compound & space group & system & method & remark & result \\
\hline
KMo4O10 & Cmcm & - & ML-r2SCAN+U & - & hyperbolic spectral bandwidth Δ(ħω) 0.606 eV \\
SrSeO$_3$ & P2$_1$/m & (11$\bar{1}$) slab, from the bulk band edges & ML-DFT-r2SCAN & - & electron affinity 2.00 eV \\
Ba$_4$TiN$_4$ & P$\bar{1}$ & - & ML-r2SCAN + spin-orbit coupling & - & CB spin splitting 0.0 meV \\
LiScTe2 & P-4m2 & - & ML-r2SCAN+rVV10 and r2SCAN & - & integrated intensity of the strongest infrared absorption band 844 km/mol \\
Rb$_2$AgBiF$_6$ & Fm$\bar{3}$m & - & ML-DFT-HSE06 & - & predicted band gap with SOC 3.64 eV \\
Zr$_7$ReO$_{16}$ & P1 & - & ML-DD-r2SCANH with spin-orbit coupling & - & smallest vertical gap relative to the band gap E$_g$, both from DD-r2SCANH 0.043 eV \\
HgZnO2 & Pna21 & Zn vacancy, in the growth that favours it most & ML-r2SCAN+rVV10 with HSE06 band edges & further charges may be stable & energy of formation for net charge +2 with the electron chemical potential at the VBM 2.73 eV \\
Sr$_2$LuTaO$_6$ & P2$_1$/c & - & ML-DFT-r2SCAN & - & predicted E$_g$^dir (with SOC) 4.28 eV \\
Y$_6$As$_3$Zr$_2$Se & C2/m & - & ML-DFT-r2SCAN & - & absorption cross section per unit volume of a small sphere in water from 700 to 1350 nm 7.74 μm²/μm³ \\
LiScHgSe$_3$ & Cmcm & - & ML-r2SCAN+rVV10 shifted to the HSE06 gap & - & c-axis refractive index at 589 nm 3.30 \\
HfPtGa5 & P4/mmm & - & ML-DFT-r2SCAN & - & elastic stiffness C33 173 GPa \\
SrCe2Ga3B6 & Pnma & - & ML-DFT-r2SCAN & - & R(450 nm) 44.9 % \\
K$_3$FeP$_2$ & C2/c & - & ML-r2SCAN and r2SCAN+rVV10 & - & phonon contribution to the static permittivity 4.18 \\
Sb$_2$Te$_2$S & R$\bar{3}$m & F-for-S substitution & ML-DFT-HSE06 & further charges may be stable & E$_{CBM}$ - E(+/0) 0.00 eV \\
TaPO4 & P21/c & - & ML-r2SCAN+U & - & universal anisotropy 2.11 \\
amorphous Zn46In37Sb17 oxide & - & - & ML-r2SCAN+rVV10 & a learned potential made the glass & average bond length 2.063 Å \\
HgIF & Cmcm & - & ML-r2SCAN+rVV10 & - & sound velocity v$_T$ (shear mode) 1.137 km/s \\
Al$_{15}$ZnPd$_2$Ru$_{18}$ & C2/m & - & ML-DFT-r2SCAN & - & spin polarization of the current 0 % \\
Zn3BeS4 & Pmn21 & - & ML-DFT-r2SCAN & - & largest longitudinal open-circuit electric field per unit uniaxial stress 13 mV m/N \\
TmMnB$_2$ & Pnma & - & ML-DFT-r2SCAN & - & imaginary part of the dielectric constant due to interband transitions at 1 eV 29.1 \\
Ba$_2$Sr$_3$Sc$_3$Al$_2$ & Cmmm & - & ML-DFT-r2SCAN & - & atomic volume 39.5 Å3/atom \\
SrLa$_2$Pd$_6$ & P6/mmm & - & ML-DFT-r2SCAN & - & universal anisotropy 0.79 \\
Y3GaNi2Ir & R-3m & - & ML-DFT-r2SCAN & - & volume dependence of the magnetic moment, ∂ln m/∂ln V 3.91 \\
SrCa$_{14}$Y & Amm2 & - & ML-DFT-r2SCAN & - & average interband dielectric loss factor ε″ over the 800–2500 nm band 31.5 \\